W [Pm-3n], single copper impurity atom
functional: ML-r2SCAN
solution energy E_sol (elemental solute reference): 1.2 eV

Ru [P63/mmc], single silicon impurity atom
functional: ML-r2SCAN
solution energy E_sol (elemental solute reference): -0.5 eV

C [P63/mmc], dilute Ni solute
functional: ML-r²SCAN+rVV10
solution energy E_sol (elemental solute reference): 5.5 eV

Hf [P63/mmc], single germanium impurity atom
functional: ML-r2SCAN
solution energy E_sol (elemental solute reference): -0.6 eV